These calculated values have been blurred a little, so none is exact.

Method: approximate r²SCAN; property: segregation energy at the most favorable site; structure: iodine in copper at 800 K; value: -1.43 eV.
If you need the segregation energy at the most favorable site for zirconium in silver at 700 K, approximate r²SCAN gives 0.1 eV.
With exchange and correlation described by approximate HSE, the binding energy of the complex (EF at midgap, energy released on pairing) for a defect pair of a silicon-on-aluminum substitution and a nitrogen-on-oxygen substitution in α-Al₂O₃ (R3̄c) is about 0.9 eV.
Property: (+4/0) charge transition level above the VBM; system: Al on Zr's site next to Cl on O's site in monoclinic ZrO2 (P21/c) (remark: the host may rearrange around Al_Zr–Cl_O(+4)); approximate HSE value: 0.7 eV.
System: substitutional P on the As site at the In₀.₅Al₀.₅As/In₀.₅Ga₀.₅As(001) interface (1.44×10¹⁴ atoms/cm²); functional: approximate HSE; E_seg (relative to bulk In₀.₅Ga₀.₅As): about -0.1 eV.
Within approximate dielectric-dependent hybrid + spin-orbit coupling, the valence band step from the second layer to the first layer for KNbO₃/SrSn₀.₇₅Hf₀.₂₅O₃, coherently strained to (001)-oriented KNbO₃ comes to about 0.62 eV.
Checked the approximate HSE max. ETS over solute jumps for diffusion of sulfur-site selenium via sulfur vacancies in zinc blende ZnS (charge state 0) (remark: The r2SCAN search in 64 sites also met a path whose top is at only about 2.9 eV; The lowest form's or the saddle's largest moves, in the smaller cell and then in HSE06, add up to over 0.8 Å, so HSE06's value is less sure) and got 2.92 eV.
Approximate r²SCAN upper bound to the energy barrier for migration in three dimensions for diffusion of interstitial magnesium in wurtzite BeO (charge state +2) (remark: In r2SCAN a form with the displaced host atom further from the guest, or the host further rearranged, lies up to 0.2 eV below the lowest compact form): 1.49 eV.
